Predictions of a model fitted to DFT for known or invented materials

[ML-r2SCAN] Y2Ir3ZnGe4 in P-4m2: reflectivity at 633 nm = 55 %
[ML-r2SCAN] BaCu5CdP2 in P4/mmm: reflectivity at 633 nm = 44 %
[ML-r2SCAN+rVV10] ZrTeSeO in P2₁/m, #11: reflectivity at 633 nm = 41 %
[ML-r2SCAN] Gd₆Cd₃Co₂Ni₄ in P3̄, #147: reflectivity at 633 nm = 56 %